Estimates, from a fitted model

For each compound: ML-estimated formation energy [eV/atom]; ML-estimated atomic volume Ω [Å³ per atom]; ML-estimated microhardness [GPa]; ML-estimated Debye characteristic temperature [kelvin]
Ba<sub>3</sub>BN<sub>3</sub> -0.99, 21.0, 3.09, 212
CsTiIO<sub>5</sub> -1.94, 17.23, 3.24, 277
ZnF<sub>4</sub> -1.47, 12.70, 2.07, 322
CaMg(RuO3)2 -2.01, 10.75, 12.1, 504
AgPS<sub>2</sub> (C2/c) -0.25, 20.5, 1.27, 198
SBr<sub>2</sub>O -0.46, 27.2, 0.67, 122
SiGaMo -0.35, 14.45, 7.8, 518
SrNb2P6O21 -2.62, 14.27, 6.3, 413
In<sub>2</sub>AgTe<sub>3</sub>Cl -0.49, 31.8, 1.25, 140
GeCu<sub>4</sub>In -0.04, 14.07, 4.14, 297
Sc<sub>2</sub>Sb<sub>3</sub>Al<sub>3</sub>Ni<sub>11</sub>Bi -0.53, 14.69, 6.1, 306
Cs<sub>2</sub>Al<sub>2</sub>SnI<sub>12</sub> -0.97, 44.7, 0.81, 97.4
Mo<sub>3</sub>Si<sub>4</sub> -0.44, 13.78, 10.7, 680
BaCoF<sub>5</sub> -3.06, 14.21, 2.54, 281
Pd<sub>2</sub>Sn -0.60, 16.38, 3.01, 215
HfAlCl<sub>2</sub> -1.42, 22.9, 2.56, 219
Cu<sub>1.6</sub>Pt<sub>1.4</sub>SnSe<sub>4</sub> -0.38, 22.2, 2.00, 213
CuSn<sub>3</sub> -0.04, 22.9, 2.04, 213
CsAuF4 -1.88, 20.1, 1.15, 138
N<sub>11</sub>SmTa<sub>6</sub> -1.23, 11.51, 18.1, 475
SrTa<sub>3</sub>Cl<sub>17</sub> -1.65, 27.6, 1.14, 148
ordered Sn<sub>0.25</sub>Si<sub>0.75</sub>Te -0.19, 28.5, 1.51, 194
EuGd -0.06, 41.2, 0.345, 135
Ta<sub>5</sub>Se<sub>4</sub> -0.67, 19.17, 4.64, 252
FeIO -1.05, 21.1, 3.20, 211
DyH<sub>3</sub> -0.63, 9.58, 6.7, 428
CoO4 -0.48, 13.66, 3.26, 283
CsH<sub>2</sub>F<sub>3</sub> -2.17, 16.40, 0.63, 172
Si<sub>2</sub>S -0.38, 20.4, 4.91, 408
BC<sub>3</sub>N<sub>2</sub> -0.06, 11.75, 11.9, 540
Gd1.73O3Y0.27 -3.81, 15.55, 7.9, 389
SrGe<sub>3</sub>F<sub>14</sub> -2.92, 14.30, 2.45, 262